compound & space group & case & functional & remark & result \\
\hline
amorphous Hf–Zr–Ca–O (17.5 at.% Hf, 11.1 at.% Zr, 7.1 at.% Ca and 64.3 at.% O) & - & - & ML-r2SCAN+rVV10 & a learned potential made the glass & formation energy -3.66 eV/atom \\
MoO6RbTa & No. 46 & (013) face & ML-r2SCAN & - & surface energy 0.77 J/m2 \\
AsInMnSe & No. 160 & (02-21) face, from the bulk band edges & ML-r2SCAN+rVV10 & - & ionization energy 5.23 eV \\
ZnAuF3 & Pbca & (011) surface, from the bulk band edges & ML-r2SCAN & - & ionization energy 6.51 eV \\
Al7Au & Fm-3m & (331) surface & ML-r2SCAN & - & surface energy 0.98 J/m2 \\
Ba2CaO6Te & No. 225 & (110) face & ML-r2SCAN+rVV10 & - & surface energy 1.47 J/m2 \\
Ge3Mg2O8 & No. 12 & - & ML-HSE06 & - & electronic permittivity 3.21 \\
Mg6SSe5 & No. 157 & temperature: 300 K & ML-r2SCAN & - & isotopically pure lattice thermal conductivity 15.2 W/(m K) \\
Ge7Nb & No. 139 & (100) face & ML-r2SCAN & - & work function 4.55 eV \\
La(001)/fluorite-structured SrF2(111) & - & - & ML-r2SCAN+rVV10 with HSE06 band edges & - & electron barrier 1.57 eV \\
BiNaS4Sb & No. 4 & (10-1) face, from the bulk band edges & ML-HSE06 & - & ionization energy 5.47 eV \\
amorphous Ta–Si–La–O–N (14.2 at.% Ta, 11.6 at.% Si, 10.5 at.% La, 42 at.% O and 21.6 at.% N) & - & - & an ML model of a learned potential & - & density 6.09 g/cm³ \\
O4ScVZn & No. 12 & - & ML-r2SCAN+U and HSE06 & - & electronic permittivity 4.18 \\
AlP/MgSe0.8125S0.1875 grown on GaAs(001) & - & - & ML-HSE06 + spin-orbit coupling & this method failed a lab check & electron barrier from the first layer into the second 0.56 eV \\
BaLaO4Sc & No. 107 & (111) face & ML-r2SCAN & - & ionization energy 4.46 eV \\
Ca3Fe2Pb3O12 & Ia-3d & - & ML-r2SCAN+U and HSE06 & - & electronic permittivity 4.42 \\